Machine-learning estimates, not calculations

Compound & Functional & Remark & Result \\
\hline
P4$_2$/m palladium sulfide (001) deposited on R-3m RbPrSe$_2$(10-14) & estimated r2SCAN+rVV10 & - & work of interfacial separation 0.97 J/m2 \\
palladium(111) deposited on Si-ended trivanadium silicide (111) & estimated r2SCAN+rVV10 & this method has passed no lab check, and failed one on pairs that react & work of separation (WoS) 4.49 J/m2 \\
Ir(001) on Zr-ended Zr2SnC(0001) (211 MAX structure) & estimated r2SCAN+rVV10 & this method has passed no lab check, and failed one on pairs that react & work of separation (WoS) 6.03 J/m2 \\
P-3m1 palladium ditelluride (0001) deposited on P6$_3$mc cadmium sulfide (10-10) & estimated r2SCAN+rVV10 & this method failed a lab check: work of separation & work of interfacial separation 0.49 J/m2 \\